C20H15BrO3S (No. 8) by ML-r2SCAN+rVV10 => hole mass 9.2 m₀
P63/mmc NbSe2(0001) on R-3m RbTmO2(0001) by ML-r2SCAN+rVV10 with HSE06 band edges (remark: this method failed a lab check; 4f levels left out) => electron Schottky barrier 4.36 eV
amorphous Al2O3–Mg3Al interface by ML-r2SCAN (remark: a learned potential made the glass) => work of separation W_sep without relaxation 1.63 J m⁻²
Sc3Rh2Cd intermetallic (No. 123) by ML-r2SCAN+rVV10 => formation energy from the elements -0.83 eV atom⁻¹
Na2FIO4·F2O (P-1) by ML-r2SCAN => electron effective mass 1.09 m₀
InNb2O6 (indium niobium oxide) (No. 8) by ML-HSE06 => estimated band gap 2.26 eV
SrVO3/ZnO(0001) interface by ML-r2SCAN => energy per unit interface area 0.40 J m⁻²
Rb2WO4 (rubidium tungsten oxide) (No. 12), F_O center by ML-HSE06 (remark: further charges may be stable) => (+1/0) defect level above the top of the valence band 4.03 eV
ZrPd2Os intermetallic (No. 87) by ML-r2SCAN => free-carrier plasma frequency 3.73 eV
amorphous Sb0.64Se0.16Te0.12As0.08 by ML-r2SCAN with HSE06's shift (remark: a learned potential made the glass; this method failed a lab check) => estimated Eg (Tauc) 0.31 eV
ScHfAu4 intermetallic (No. 12), (0 0 1) facet by ML-r2SCAN => surface energy per unit area 1.53 J m⁻²
La3Ti4O12 (lanthanum titanium oxide) (No. 38) by ML-r2SCAN+U (remark: without LO-TO splitting) => highest phonon wavenumber at q = 0 (without LO–TO splitting) 770 1/cm
Y3Zr intermetallic (No. 221), (2 2 1) facet by ML-r2SCAN => surface energy per unit area 1.10 J m⁻²
In2Sn3Si2 (indium tin silicide) (No. 36), (1 1 1) facet by ML-PBEsol => work function Φ 4.22 eV
junction between PbSnO3 and Sr0.5Ca0.5HfO3, (001) orientation, at the in-plane lattice constant of SrTiO3 by an ML model of a dielectric-dependent hybrid+SOC (remark: this method failed a lab check) => conduction-band edge of Sr0.5Ca0.5HfO3 above that of PbSnO3 2.43 eV
Fe on ZnO(000-1) by ML-r2SCAN => energy per unit interface area 3.11 J m⁻²
SrGa4(103) contact on Cu2HgSiTe4(001) by ML-r2SCAN+rVV10 with HSE06 band edges (remark: this method failed a lab check) => electron Schottky barrier 0.13 eV
Sc5PtAu9 (I4mm) by ML-r2SCAN => bulk resistivity at room temperature 16.0 μΩ-cm
C9H9F3N2O3S (No. 4) by ML-HSE06 => estimated band gap 5.22 eV
RaSnTeO6 (No. 149), Te_Sn center, growth conditions most conducive to defect formation by ML-r2SCAN with HSE06 band edges (remark: further charges may be stable) => formation energy with the Fermi level at midgap -0.26 eV
amorphous Zr77Al23 oxynitride with 29% N by ML-r2SCAN (remark: a learned potential made the glass) => static relative permittivity εr 23.6
ScTaGe4 (Amm2), (021) surface by ML-RPBE => DFT (RPBE) adsorption energy for H* -0.04 eV
KRbSc2Cr4O16 (I-4) by ML-r2SCAN => elastic shear modulus 24.0 GPa
BaSi2O5 (No. 64), neutral V_Ba center, barium-rich environment by ML-r2SCAN => formation enthalpy 10.24 eV